Surrogate-model predictions.

Mg2CdBe2Te5 in Cc, neutral Te vacancy, Te-rich by ML-r2SCAN -> formation energy E$_f$ 2.9 eV
X1-Y$_2$SiO$_5$, neutral oxygen vacancy, in the oxygen-rich limit by ML-r2SCAN -> formation energy E$_f$ 5.9 eV
Fr$_2$Rb$_3$Fe$_3$Te$_2$O$_{13}$ in Pc, neutral oxygen vacancy, in the oxygen-rich limit by ML-r2SCAN+rVV10 -> formation energy E$_f$ 2.0 eV
Cs$_4$Ti$_3$S$_{14}$ in C2/c, neutral titanium vacancy, in the titanium-rich limit by ML-r2SCAN+rVV10 -> formation energy E$_f$ 6.3 eV
CaSnO$_3$ in Pnma, neutral oxygen vacancy, in the oxygen-rich limit by ML-r2SCAN -> formation energy E$_f$ 4.8 eV
CdAl2S4 in I-4, neutral S vacancy, S-rich by ML-HSE06 -> formation energy E$_f$ 3.5 eV
Rh$_2$MnBe in Fm$\bar{3}$m, neutral rhodium vacancy, in the rhodium-rich limit by ML-r2SCAN -> formation energy E$_f$ 2.0 eV
Cu$_2$TeP$_3$S$_4$ in P$\bar{3}$m1, neutral sulfur vacancy, in the sulfur-rich limit by ML-r2SCAN -> formation energy E$_f$ 1.2 eV
Ag2InAlTe4 in I-4, neutral Te vacancy, Te-rich by ML-r2SCAN -> formation energy E$_f$ 2.3 eV
Au6SnWS8 in F-43m, neutral Sn vacancy, Sn-rich by ML-r2SCAN -> formation energy E$_f$ 3.2 eV
Br$_2$OF$_2$ in C2/m, neutral fluorine vacancy, in the fluorine-rich limit by ML-r2SCAN -> formation energy E$_f$ 1.8 eV
MnPd12In3 in P4/mmm, neutral Mn vacancy, Mn-rich by ML-r2SCAN -> formation energy E$_f$ 2.5 eV